tetragonal ordered Cs0.5Rb0.5Br (space group P4/mmm, tetragonal) | ML-r2SCAN+rVV10 | conduction-band effective mass: 0.37 m₀
monoclinic PaNiLiS3 (space group P21/m, monoclinic) | ML-r2SCAN | conduction-band effective mass: 10.9 m₀
tetragonal MgAg2GeTe4 (space group I-4, tetragonal) | ML-r2SCAN+rVV10 | conduction-band effective mass: 0.190 m₀
hexagonal Sn3Cd2O8 (space group P63mc, hexagonal) | ML-r2SCAN | conduction-band effective mass: 0.230 m₀
Ca3HfMg3SnO10 (space group R3) | ML-r2SCAN | conduction-band effective mass: 0.47 m₀
triclinic Ga7Al3CO13 (space group P-1, triclinic) | ML-r2SCAN | conduction-band effective mass: 0.34 m₀
monoclinic Mg2CaO4 (space group C2/c, monoclinic) | ML-r2SCAN | conduction-band effective mass: 1.57 m₀
trigonal RhKGeO3 (space group P-3m1, trigonal) | ML-r2SCAN | conduction-band effective mass: 0.96 m₀
orthorhombic HfAg2CaF8 (space group Pmmm, orthorhombic) | ML-r2SCAN | conduction-band effective mass: 0.60 m₀
cubic MnSnLa2O6 (space group Fm-3m, cubic) | ML-r2SCAN+U | conduction-band effective mass: 0.48 m₀
tetragonal C3H8CaNO7P (space group P-42m, tetragonal) | ML-r2SCAN+rVV10 | conduction-band effective mass: 4.9 m₀
orthorhombic C8H6Cl2CdN4 (space group Cmcm, orthorhombic) | ML-r2SCAN+rVV10 | conduction-band effective mass: 3.9 m₀
monoclinic AgLi2P2O7 (space group C2/c, monoclinic) | ML-r2SCAN | conduction-band effective mass: 18.6 m₀
monoclinic C5H5BBrF4N (space group C2/c, monoclinic) | ML-r2SCAN+rVV10 | conduction-band effective mass: 5.0 m₀
Sr2Ru3O8 (space group C2/m) | ML-r2SCAN | conduction-band effective mass: 7.4 m₀
hexagonal CaLiAs (space group P63/mmc, hexagonal) | ML-r2SCAN+rVV10 | conduction-band effective mass: 0.54 m₀
C23H18Ag2N12 (space group Cm) | ML-r2SCAN+rVV10 | conduction-band effective mass: 5.9 m₀
triclinic Sn2In4Al4MgBa2S19 (space group P1, triclinic) | ML-r2SCAN+rVV10 | conduction-band effective mass: 0.80 m₀
monoclinic SrH4As2O4 (space group C2/c, monoclinic) | ML-r2SCAN+rVV10 | conduction-band effective mass: 1.48 m₀
triclinic MoNi6ZnV4SrO20 (space group P-1, triclinic) | ML-r2SCAN+U | conduction-band effective mass: 15.0 m₀
monoclinic BiLa2O5 (space group C2, monoclinic) | ML-r2SCAN | conduction-band effective mass: 1.46 m₀
monoclinic NaAsH2 (space group C2/c, monoclinic) | ML-r2SCAN | conduction-band effective mass: 0.40 m₀
monoclinic ScBi2Rb3Se6 (space group C2/m, monoclinic) | ML-r2SCAN+rVV10 | conduction-band effective mass: 0.60 m₀
triclinic SrNaAs3O9 (space group P-1, triclinic) | ML-r2SCAN+rVV10 | conduction-band effective mass: 0.55 m₀